Wherever a method is named below, the value is a machine-learned estimate of what it would give, not a calculation or measurement. Some random noise has been added.

With exchange and correlation described by ML-estimated r2SCAN, the relaxed interfacial work of separation for Tl(0001) on NbB(111) (CrB structure) with an amount of O equivalent to 0.62 ML between them (remark: not checked against measurements) is about 0.6 J/m².
Method: ML-estimated r2SCAN; property: relaxed work of separation (impurity left on the energetically preferred surface); structure: the CuPd(110)-on-tugarinovite-type WO2(100) interface carrying B impurities at 1.2e15 cm⁻² (remark: not checked against measurements); value: 1.7 J/m2.
ML-estimated r2SCAN+rVV10 predicts the work of separation after relaxation for the Li(110)/N-ended Ta2N(-12-11) (ε-Fe2N structure) boundary decorated with 1.2e15 Si atoms per square centimetre (remark: this method has passed no lab check, and failed one on pairs that react) to be 2.2 J/m².
If you need the work of separation after relaxation for a film of Na(110) on corundum-type Al2O3(0001) with 6.1 atoms/nm² of S at the interface (remark: not checked against measurements), ML-estimated r2SCAN gives about 1.8 J/m².
Next is the NiAl(110)-on-ZrC(001) (rock salt structure) interface carrying S at a coverage of 0.42 ML (remark: this method has passed no lab check, and failed one on pairs that react), where ML-estimated r2SCAN+rVV10 puts the relaxed work of adhesion at 0.47 J/m².
Within ML-estimated r2SCAN, the work of separation for the Ce(001)/Zr-ended ZrB2(0001) (aluminium diboride structure) boundary decorated with 1.30 ML of N (remark: not checked against measurements) comes to 4.09 J/m².
Estimated relaxed film-substrate work of separation for α-MoB-type WB(112) coated with TiN(001), with 0.11 ML of Al at the boundary (remark: this method has passed no lab check, and failed one on pairs that react) (ML-estimated r2SCAN+rVV10): about 1.55 J/m².
In ML-estimated r2SCAN, the work of separation (relaxed, with the impurity staying on whichever surface gives the lower energy) associated with an interface holding O impurities at 4.0e14 cm⁻² between Ag(001) and rock salt-type TiN(110) (remark: not checked against measurements) is 0.67 J/m2.
Applied to Ga(010) on MgF2(100) (rutile structure) with Mg at 7.1 atoms per nm² between them (remark: this method failed a lab check: a work of adhesion's change between two substrates), ML-estimated r2SCAN+rVV10 gives the relaxed work of separation (cost per unit area of detaching the film, with the impurity on the more favourable face) as 0.8 J/m².
For N-ended TaN(10-12) (tungsten carbide structure) coated with W(110), with 0.17 ML of H at the boundary (remark: this method has passed no lab check, and failed one on pairs that react), the ML-estimated r2SCAN+rVV10 impurity-modified work of separation is about 3.6 J/m2.
What does ML-estimated r2SCAN give for the relaxed separation work (lower of the values for leaving the impurity on the film or on the substrate) of In(101)/anti-CdI2-type Ta2C(0001) with a sheet density of 4.0e14 S atoms per cm² between film and substrate (remark: not checked against measurements)? 1.2 J/m².
For Hf-ended HfB2(0001) (aluminium diboride structure) covered first with 8.4e14 Zr atoms per square centimetre and then with Zr(0001) (remark: this method has passed no lab check, and failed one on pairs that react), we find the ML-estimated r2SCAN+rVV10 relaxed work of adhesion to be about 3.58 J/m².
What does ML-estimated r2SCAN give for the relaxed work of separation (cost per unit area of detaching the film, with the impurity on the more favourable face) of the Cr(110)/baddeleyite-type ZrO2(111) boundary decorated with 0.38 ML of Cl (remark: not checked against measurements)? 0.37 J/m².
Going by ML-estimated r2SCAN+rVV10, the relaxed work of adhesion for Sn(100) on CoSi2(111) (fluorite structure) with O at a coverage of 0.42 ML between them (remark: this method has passed no lab check, and failed one on pairs that react) should be 1.82 J/m2.
In the case of Cd(0001)/YTaO4(-111) (M′-fergusonite structure) with an amount of Cl equivalent to 1.00 ML between film and substrate (remark: this method failed a lab check: a work of adhesion's change between two substrates), the interfacial work of separation (both surfaces relaxed, impurity retained by the one that binds it more strongly) from ML-estimated r2SCAN+rVV10 is about 0.3 J/m².
